Note: every value here is a machine-learned estimate of the named method's result; none was calculated or measured. Some random noise has been added.

System: the Cu(001)/WC-ended W2C(110) (ζ-Fe2N structure) boundary decorated with 3.8 C atoms per square nanometre (remark: not checked against measurements); functional: ML-estimated r2SCAN; work of separation (relaxed separated slabs minus the joined interface, per unit area, with the impurity on its preferred side): about 1.84 J/m2.
System: the complex formed when an interstitial Ni atom joins the vacancy-dopant cluster BeV in silicon (remark: all defects neutral); functional: ML-estimated HSE06; interstitial-to-cluster binding energy: 3.1 eV.
The defect binding energy (pair and separate parts all uncharged, positive means bound) obtained with ML-estimated HSE06 for the nearest-neighbour configuration of an extra Au atom on the monolayer and substitutional Te on the Se site in monolayer WSe2 is about 0.64 eV.
ML-estimated r2SCAN puts the relaxed work of separation (impurity left on the energetically preferred surface) for Au(111) on rutile-type RuO2(101) with B at a coverage of 0.54 ML trapped beneath the film (remark: not checked against measurements) at 0.5 J/m².
The ML-estimated HSE06 value of the pair dissociation energy (energy needed to split the neutral pair into isolated neutral defects) for an extra Zn atom between lattice sites and the Al_Si substitutional defect side by side in SiGe (F-43m) is about 1.49 eV.
The ML-estimated r2SCAN+rVV10 data give the relaxed separation work for the In(101)/Sr-ended cubic perovskite-type SrVO3(001) interface after the addition of an amount of C equivalent to 0.38 ML (remark: this method has passed no lab check, and failed one on pairs that react) as 0.4 J/m².
For a system consisting of a single Ti interstitial attached to a vacancy with four Ga on neighbouring lattice sites in silicon, the ML-estimated HSE06 interstitial binding energy (relative to the existing neutral cluster and a distant neutral interstitial, positive if bound) is 1.8 eV.
If ML-estimated HSE06 is used for ZrSiO4 containing one H atom in place of a host O atom and the Nb interstitial as nearest neighbours, the resulting binding energy (cost of moving the two defects far apart, all species neutral) is 1.9 eV.
With the ML-estimated HSE06 functional, the binding energy for CeO2 (Fm-3m) containing a single Nb atom replacing Ce and a single Fe interstitial as nearest neighbours (remark: all defects neutral) works out to 2.40 eV.
Modelling Bi(0001) on BiOCl(001) (matlockite structure) with 4.1e14 atoms/cm² of Si trapped beneath the film (remark: not checked against measurements) with ML-estimated r2SCAN, one finds that the work of separation is 0.17 J/m².
Next is a vacancy whose nearest neighbours include one C in silicon after capturing one Ru atom in an interstitial position, where ML-estimated HSE06 puts the interstitial trapping energy (energy before capture minus energy after, neutral charge states throughout) at 4.5 eV.
